Estimates, from a fitted model

For each compound: ML-estimated band gap [eV]; ML-estimated Young's modulus [GPa]
VAg2HS5: 1.54 25.4
Rb2NaY0.06Er0.94F6: 9.94 52
Ga4SiC4: 2.01 240
Al0.16Ga1.84TeS4: 2.33 48.6
Cu4Mn3O7(BO3): 1.18 123
LuFe7O12: 2.00 212
BaCoSSe0.1O0.9: 1.21 79
Ca2C5N8: 4.53 73